Estimates, from a fitted model

# ML-estimated refractive index; ML-estimated high-frequency dielectric constant; ML-estimated volume per atom V₀ [Å³]; ML-estimated band gap energy [eV]; ML-estimated energy of formation [eV/atom]
H3I3N2O3 | 2.06, 3.96, 18.53, 2.16, -0.16
Sn(AsF6)F | 1.49, 2.30, 15.65, 5.02, -2.27
RbHo(WO4)2 | 2.04, 4.08, 13.49, 4.25, -2.71
TiCu5Sn2S9 | 3.05, 9.2, 19.95, 1.01, -0.61
RbFeI4 | 2.06, 4.01, 41.1, 2.27, -0.82
CaI2H12O6 | 1.63, 2.72, 12.64, 4.46, -1.16
Rb2Co2Te3O12 (P2_13, cubic) | 1.82, 3.28, 14.74, 2.44, -1.43
Sr3Ga2As4 | 3.27, 9.3, 26.7, 1.14, -0.97
LiTaRuO5 | 2.57, 6.3, 11.00, 1.19, -2.24
K3TiCl6 | 1.60, 2.61, 28.2, 2.01, -2.14
PdH4C4O10 (C2/c, monoclinic) | 1.64, 2.67, 10.84, 3.36, -1.15
AlSiNiHS5 | 2.30, 5.2, 18.57, 2.18, -0.81
NaH3CrO5 | 1.76, 3.10, 11.40, 2.81, -1.43
CaNd2(GeO4)2 | 1.88, 3.54, 13.87, 5.07, -3.01
NaNd2TlMo4O16 (C2/c) | 2.06, 4.25, 14.26, 3.39, -2.42
EuIF | 1.96, 3.68, 25.5, 3.09, -3.08
Cd0.3021Zn0.7049Te0.945Sb0.049 | 2.82, 7.5, 29.7, 1.85, -0.54
K2Ca2Cr3O12 (P213) | 1.82, 3.35, 15.62, 2.39, -2.28
Al0.25Ga1.75O3 | 1.90, 3.49, 10.39, 5.14, -2.40
Ce2Te2PbI4 | 2.69, 6.5, 38.9, 1.66, -1.42
BaH4WO6 (C2/c, monoclinic) | 1.75, 3.12, 11.78, 4.25, -1.86
CaRu(BO3)2 | 2.02, 3.92, 10.44, 1.77, -2.38
Zn0.9761Sr0.0099Te0.755Sb0.259 | 3.06, 8.6, 28.1, 1.48, -0.48